Predictions of a model fitted to DFT for materials that may not exist (not first-principles results):

Nd2Cu2O5 [C2/m] / ML-HSE06 hybrid DFT (remark: 4f levels left out) / estimated bandgap energy 2.96 eV
orthorhombic ordered Mg3Fe2Si1.5Sn1.5 [Cmcm, #63] / ML-r2SCAN meta-GGA / formation energy -0.07 eV atom⁻¹
cubic Cu3Sc [Pm-3m, #221] / ML-r2SCAN meta-GGA / intrinsic resistivity at 300 K 13.1 uOhm cm
orthorhombic CaMnO3(010)/orthorhombic Rb2PtS2(001) interface / ML-r2SCAN+rVV10 with HSE06 band edges / Ev(CaMnO3) - Ev(Rb2PtS2) -1.45 eV
cubic Bi [Fm-3m, #225], Co in dilute solid solution / ML-r2SCAN meta-GGA / solution energy E_sol (elemental solute reference) 1.82 eV
tetragonal Sr6Gd3Bi3B4I6O18 [P4mm, #99] / ML-r2SCAN+rVV10 / hole effective mass mp* 0.92 m_e
monoclinic Ba2VN3 [C2/c, #15], Ti at the vanadium position / ML-HSE06 hybrid DFT (remark: further charges may be stable) / (0/−) charge transition level above the VBM 0.50 eV
MgS0.125Se0.5625Te0.3125/Zn0.125Cd0.875S0.625Se0.375 on InP(110) / ML-HSE06 + SOC (remark: this method failed a lab check) / Ev(MgS0.125Se0.5625Te0.3125) - Ev(Zn0.125Cd0.875S0.625Se0.375) 0.26 eV
monoclinic NiAsTaS3 [P21/m, #11] / ML-HSE06 hybrid DFT / estimated bandgap energy 0.00 eV
monoclinic CeNpGaAgS6 [P21, #4] / ML-r2SCAN+rVV10 / K0 58 GPa
a-SiO2/a-HfO2 (W oxide layer, 3.6×10¹⁴ cations cm⁻²) / ML-r2SCAN meta-GGA (remark: a learned potential made the glass; this method failed a lab check; the HfO2 is largely crystalline) / ΔVt -0.222 V
amorphous silicon-boron (62 at.% Si and 38 at.% B, ρ = 2.215 g/cm³) / ML-r2SCAN+rVV10 (remark: a learned potential made the glass) / energy of formation from the elements 0.33 eV atom⁻¹
orthorhombic Zr3Ni8Ga(201) surface [Cmmm, #65] / ML-r2SCAN meta-GGA / vacuum work function 4.28 eV
TaS3 [Pnma] / ML-r2SCAN+D4 / estimated bandgap energy 0.00 eV
orthorhombic ordered ScOBr0.5Cl0.5 [Pmm2, #25] / ML-HSE06 hybrid DFT / estimated bandgap energy 5.10 eV
Fe(110)/TaN(10−10) (tungsten carbide type) stack / ML-r2SCAN+rVV10 (remark: this method failed a lab check) / interfacial cleavage energy 3.22 J/m^2
amorphous Sb73Ta27 oxynitride with 53% N / ML-r2SCAN meta-GGA (remark: a learned potential made the glass) / static relative permittivity εr 28.1
Pd with Na in solid solution (400 K) / ML-r2SCAN meta-GGA / Gibbs energy of GB segregation -0.30 eV
BaLiBiS3 [Cmcm] / ML-r2SCAN meta-GGA (remark: without LO-TO splitting) / highest-frequency Γ mode without LO–TO splitting 376 cm^-1
hexagonal Ti10In3P3 [P-62m, #189] / ML-r2SCAN meta-GGA / estimated bandgap energy 0.00 eV
rhombohedral Sr7Ta8O27 [R3m, #160] / ML-HSE06 hybrid DFT / estimated bandgap energy 4.17 eV
ferroelectric orthorhombic ZrO2(100)/triclinic Ca2V2O7(100) interface, lattice match 2 / ML-r2SCAN+rVV10 with HSE06 band edges / Ev(ZrO2) - Ev(Ca2V2O7) 0.18 eV
Cd5TeS4 [Imm2], (152) surface / ML-r2SCAN+rVV10 / surface energy σ 0.49 J/m^2
monoclinic K2PbTe2 [C2/c, #15] / ML-r2SCAN+rVV10 / formation energy -0.91 eV atom⁻¹
Sr2Ca4Pd9Pb [P4/mmm] / ML-r2SCAN meta-GGA / free-carrier plasma frequency 3.19 eV
a-SiO2/(Tb,Sm)Ox/a-HfO2 (Tb:Sm = 75:25 in the interlayer) / ML-r2SCAN meta-GGA (remark: a learned potential made the glass; this method failed a lab check; the HfO2 is largely crystalline) / ΔVt -0.436 V
Ru(10-10)/ML WS2 / ML-r2SCAN+rVV10 with HSE06 band edges (remark: this method failed a lab check) / ΦBn 0.87 eV
rhombohedral Cs12BaBr14(10-10) surface [R-3, #148] / ML-r2SCAN meta-GGA / surface energy σ 0.14 J/m^2
monoclinic Li4CrPO6 [C2, #5] / ML-r2SCAN+U / electron band mass 6.6 m_e
tetragonal Ga8Zn [I4/mmm, #139] / ML-r2SCAN meta-GGA / free-carrier plasma frequency 9.91 eV
amorphous Al0.57Hf0.28Nb0.15O1.79 / ML-r2SCAN with HSE06's shift (remark: a learned potential made the glass; this method failed a lab check) / estimated band gap energy by the Tauc method 4.45 eV
monoclinic Ba2B5O9(OH) [P21/c, #14] / ML-r2SCAN meta-GGA / estimated bandgap energy 5.63 eV